Surrogate-model predictions (not calculations).

tetragonal GaInNa2Te4 (space group I-4)
functional: ML-r2SCAN+rVV10
estimated bandgap: 1.84 eV

rhombohedral Ta2C3(11-20) surface (space group R-3c)
functional: ML-r2SCAN meta-GGA
work function: 4.29 eV

amorphous Si87Al7B6 oxide
functional: ML-r2SCAN+rVV10
remark: a learned potential made the glass
ρ: 2.20 g cm⁻³

orthorhombic Y12Ge3SbSe8 (space group Immm)
functional: ML-r2SCAN meta-GGA
electron-phonon resistivity at 300 K: 24.1 micro-ohm cm

Sn (space group I41/amd), dilute Ir solute
functional: ML-r2SCAN meta-GGA
impurity solution energy relative to its pure element: 0.24 eV

rhombohedral In2Zn3Te6 (space group R3)
functional: ML-r2SCAN+rVV10
bulk elastic modulus: 35.3 GPa

trigonal calcium metaphosphate (space group P-31m)
functional: ML-G0W0 with spin-orbit coupling
estimated bandgap: 9.29 eV

monoclinic Mo5TaSi4 (space group C2/m)
functional: ML-r2SCAN meta-GGA
r2SCAN plasma frequency: 3.09 eV

orthorhombic Ta4TiB10 (space group Cmmm)
functional: ML-r2SCAN meta-GGA
bulk elastic modulus: 308 GPa

monoclinic ScAl3N4 (010) [wurtzite (11-20)] covered by tetragonal MgAs4 (101)
functional: ML-r2SCAN+rVV10 with HSE06 band edges
valence band offset (MgAs4 relative to ScAl3N4): 1.88 eV

trigonal WRb2F6 (space group P-3m1)
functional: ML-r2SCAN+U
formation energy per atom: -2.97 eV per atom

a-Si13.6Ta13Al3.2Ti1.9O68.3
functional: ML-HSE06 hybrid DFT
remark: a learned potential made the glass
estimated bandgap energy with band tails included: 4.77 eV

monoclinic PuNaKBr6 (space group C2)
functional: ML-r2SCAN+rVV10
conduction-band effective mass: 29 m_0

orthorhombic As2SbO(1 0 1) surface (space group Pnma)
functional: ML-r2SCAN meta-GGA
surface energy: 0.16 J m-2

hexagonal Ru5Y (space group P6/mmm)
functional: ML-r2SCAN meta-GGA
electron-phonon resistivity at 300 K: 50 micro-ohm cm

a-Si24.9Al13.4O45.7N16.1
functional: ML-r2SCAN+rVV10
remark: a learned potential made the glass
modulus of elasticity in tension: 132 GPa